Approximate values from a learned model

Cs2ReCl5 (Pnma) by ML-hybrid DFT (HSE06) → estimated minimum vertical gap between the valence and conduction bands 2.2 eV
Ba3Gd3P9O31 (P2_1) by ML-hybrid DFT (HSE06) → estimated minimum vertical gap between the valence and conduction bands 7.0 eV
BaSrLi6Mo2N6 (R-3) by ML-DFT (r2SCAN) → estimated minimum vertical gap between the valence and conduction bands 1.3 eV
K2NaMnH6 (P-3m1) by ML-hybrid DFT (HSE06) → estimated minimum vertical gap between the valence and conduction bands 2.8 eV
Li2HfSiO5 (P4/nmm) by ML-hybrid DFT (HSE06) → estimated minimum vertical gap between the valence and conduction bands 6.5 eV
Rb2EuCl4 (I4/mmm) by ML-r²SCAN+rVV10 → estimated minimum vertical gap between the valence and conduction bands 0.9 eV
RbLaTeSe (F-43m) by ML-hybrid DFT (HSE06) → estimated minimum vertical gap between the valence and conduction bands 2.8 eV
Tl2VFeF8 (C2/c) by ML-r²SCAN+U → estimated minimum vertical gap between the valence and conduction bands 1.6 eV